Estimated by a model fitted to DFT

Within surrogate HSE06, As on O's site next to Ti on Al's site in alpha-Al2O3 in R-3c (remark: shallow levels aren't counted) is found to have a transition level (4+/3+) above E_v of 1.15 eV.